Er8Ge2Si9Te14Zr8 [Cmmm, no. 65] / ML-r²SCAN+rVV10 / D(EF) 0.18 per eV per atom
RaNb2Ga2Ge2O13 [P-1] / ML-r²SCAN shifted to the HSE06 gap / predicted onset–gap separation (E_onset − E_gap) 0.12 eV
Rb3CaLa2H11 [Fm-3m] / ML-r2SCAN / net spin moment 0.00 μB/atom
B6Ba2CoO12 [Pbca, no. 61] / ML-r²SCAN+U / lattice vibrational free energy at 1000 K -129 meV atom⁻¹